Estimated by a model fitted to DFT

GdNbO<sub>4</sub>(22-1)/RbTmO<sub>2</sub>(10-14) was studied in surrogate r2SCAN+rVV10, where its work of separation equals 1.24 J/m².
TiH<sub>2</sub>(101)/Pd<sub>2</sub>Si(10-10) was studied in surrogate r2SCAN+rVV10, where its work of separation equals 2.23 J/m².
Within surrogate r2SCAN+rVV10, Cr<sub>5</sub>B<sub>3</sub>(001)/Bi<sub>2</sub>GeO<sub>5</sub>(110) (remark: this method failed a lab check: work of separation) is found to have a work of separation of 2.82 J/m².
Within surrogate r2SCAN+rVV10, Nb<sub>4</sub>O<sub>5</sub>(100)/K<sub>2</sub>SiF<sub>6</sub>(110) (remark: this method failed a lab check: work of separation) is found to have a work of separation of 0.62 J/m².
TaAs(001)/SrTiO<sub>3</sub>(100) was studied in surrogate r2SCAN+rVV10 (remark: this method failed a lab check: work of separation), where its work of separation equals 2.08 J/m².
Cu<sub>2</sub>ZnGeTe<sub>4</sub>(001)/CsBr(100) was studied in surrogate r2SCAN+rVV10, where its work of separation equals 0.3 J/m².
Within surrogate r2SCAN+rVV10, SiO<sub>2</sub>(101) [I-42d]/TiS<sub>3</sub>(001) is found to have a work of separation of 0.64 J/m².
cubic CdS(100)/PbClF(001) was studied in surrogate r2SCAN+rVV10, where its work of separation equals 0.51 J/m².
Fm-3m BaO(100) on P212121 GeF2(100) was studied in surrogate r2SCAN+rVV10, where its work of separation equals 0.94 J/m².
Within surrogate r2SCAN+rVV10, LuMg(100)/YH<sub>2</sub>(111) is found to have a work of separation of 1.55 J/m².
Within surrogate r2SCAN+rVV10, A15 W(110)/TaSe<sub>3</sub>(001) is found to have a work of separation of 2.76 J/m².
Ru<sub>2</sub>Si(100)/Ni(100) was studied in surrogate r2SCAN+rVV10, where its work of separation equals 4.38 J/m².
CuS(0001)/HfN(100) was studied in surrogate r2SCAN+rVV10, where its work of separation equals 2.5 J/m².
LiZnN(110)/SiC<sub>2</sub>N<sub>4</sub>(100) was studied in surrogate r2SCAN+rVV10, where its work of separation equals 1.26 J/m².
hexagonal La(0001)/TlBr(110) was studied in surrogate r2SCAN+rVV10 (remark: this method failed a lab check: work of separation), where its work of separation equals 1.21 J/m².
AlGaAs<sub>2</sub>(100) [zincblende (110)]/ZnAl<sub>2</sub>O<sub>4</sub>(110) was studied in surrogate r2SCAN+rVV10, where its work of separation equals 1.69 J/m².
P-3m1 CaCd2As2(10-11) on Pnnm OsP2(101) was studied in surrogate r2SCAN+rVV10, where its work of separation equals 1.03 J/m².
Within surrogate r2SCAN+rVV10, PtS(110)/HfSe<sub>2</sub>(0001) is found to have a work of separation of 0.44 J/m².
V<sub>6</sub>C<sub>5</sub>(0001)/In(101) was studied in surrogate r2SCAN+rVV10, where its work of separation equals 2.2 J/m².
Ni(001) deposited on HfSi<sub>2</sub>(111) was studied in surrogate r2SCAN+rVV10 (remark: this method has passed no lab check, and failed one on pairs that react), where its work of separation equals 4.72 J/m².
Within surrogate r2SCAN+rVV10, SrMg(110)/ThN(100) is found to have a work of separation of 1.15 J/m².
Within surrogate r2SCAN+rVV10, ScRh<sub>3</sub>(111)/InSb(111)A (remark: this method failed a lab check: work of separation) is found to have a work of separation of 2.38 J/m².
MgF<sub>2</sub>(110)/Zr<sub>2</sub>N<sub>2</sub>S(0001) was studied in surrogate r2SCAN+rVV10, where its work of separation equals 0.71 J/m².
Within surrogate r2SCAN+rVV10, NbIr(101)/Na<sub>3</sub>As(0001) (remark: this method failed a lab check: work of separation) is found to have a work of separation of 1.28 J/m².